Estimates for ideal, clean interfaces

1. Fm-3m Ba2MgWO6 (100)/Pnma SrSnO3 (010) junction: ML-estimated r2SCAN+rVV10 W_sep 2.8 J/m²
2. P6/mmm YGa2 (0001)/Fm-3m Rb2PbCl6 (110) junction: ML-estimated r2SCAN+rVV10 (remark: this method failed a lab check: work of separation) W_sep 3.3 J/m²
3. Hf (0001)/RhSi (001) (FeSi structure) interface: ML-estimated r2SCAN+rVV10 (remark: this method has passed no lab check, and failed one on pairs that react) W_sep 4 J/m²
4. Pmmn Cu3Al (021)/I-42d AgAlS2 (110) junction: ML-estimated r2SCAN+rVV10 (remark: this method failed a lab check: work of separation) W_sep 1.4 J/m²